Surrogate-model predictions

## Mg(0001) on WB(110) (α-MoB structure)
ML-r2SCAN+rVV10 results
remark: this method has passed no lab check, and failed one on pairs that react
work of separation: 2.45 J/m²

## P63/mmc AuSn(10-11) on Pm-3m BaMoO3(100)
ML-r2SCAN+rVV10 results
work of separation: 1.19 J/m²

## rhombohedral SrZrN2(10-14) covered by cubic rubidium hexachloroplumbate (110)
ML-r2SCAN+rVV10 results
work of separation: 1.07 J/m²

## 4H SiC(10-10) on Pn-3m Cu2O(111)
ML-r2SCAN+rVV10 results
work of separation: 2.67 J/m²

## matlockite-type lead fluorobromide (001) covered by hexagonal Y5Ge3(10-10)
ML-r2SCAN+rVV10 results
remark: this method failed a lab check: work of separation
work of separation: 1.46 J/m²

## monoclinic titanium monoxide (001) covered by CsCl-type YbPd(110)
ML-r2SCAN+rVV10 results
work of separation: 1.92 J/m²

## P63/mmc Cr2AlC(10-10) on Fm-3m TiN(100)
ML-r2SCAN+rVV10 results
work of separation: 1.27 J/m²

## anti-Ruddlesden–Popper Ca4Bi2O(001) covered by orthorhombic indium(I) bromide (010)
ML-r2SCAN+rVV10 results
work of separation: 0.63 J/m²

## Fd-3m TiW(111) [bcc (111)] on P63mc Ru7B3(10-10)
ML-r2SCAN+rVV10 results
work of separation: 5.88 J/m²

## orthorhombic calcium hydride (001) covered by cubic potassium hexachloropalladate(IV) (111)
ML-r2SCAN+rVV10 results
work of separation: 0.85 J/m²

## tetragonal calcium molybdate (101) covered by scheelite-type SrZnF4(101)
ML-r2SCAN+rVV10 results
work of separation: 1.54 J/m²

## cubic strontium telluride (100) covered by hexagonal Ta5N6(10-10)
ML-r2SCAN+rVV10 results
remark: this method failed a lab check: work of separation
work of separation: 1.46 J/m²

## tetragonal dinickel boride (110) covered by trigonal silicon ditelluride (01-11)
ML-r2SCAN+rVV10 results
work of separation: 2.9 J/m²

## Pm-3m HoTl(110) on R-3m As(0001)
ML-r2SCAN+rVV10 results
work of separation: 1.28 J/m²

## gold(001) coating on lithiophosphate-type lithium phosphate (010)
ML-r2SCAN+rVV10 results
remark: this method failed a lab check: a work of adhesion's change between two substrates
work of separation: 0.59 J/m²

## tetragonal yttrium disilicide (101) covered by B2 PrMg(100)
ML-r2SCAN+rVV10 results
work of separation: 2.47 J/m²

## Fm-3m Cu(100) on Pnma Ni2Si(100)
ML-r2SCAN+rVV10 results
work of separation: 3.67 J/m²

## L21 Co2FeAl(110) covered by cubic MgAg(111)
ML-r2SCAN+rVV10 results
work of separation: 2.58 J/m²

## rhombohedral KErS2(0001) covered by orthorhombic Pt2Ge3(100)
ML-r2SCAN+rVV10 results
remark: this method failed a lab check: work of separation
work of separation: 0.41 J/m²

## hexagonal terbium(10-11) covered by cubic hafnium carbide (100)
ML-r2SCAN+rVV10 results
work of separation: 2.51 J/m²

## P-6m2 MoP(0001) on I4122 CdAs2(100)
ML-r2SCAN+rVV10 results
remark: this method failed a lab check: work of separation
work of separation: 3.19 J/m²

## hexagonal molybdenum monocarbide (10-10) covered by tetragonal niobium arsenide (103)
ML-r2SCAN+rVV10 results
work of separation: 2.37 J/m²

## rhombohedral gallium oxide (01-12) covered by cubic cobalt disilicide (110)
ML-r2SCAN+rVV10 results
remark: this method failed a lab check: work of separation
work of separation: 1.83 J/m²

## trigonal platinum diselenide (0001) covered by tetragonal Cr5B3(112)
ML-r2SCAN+rVV10 results
work of separation: 2.43 J/m²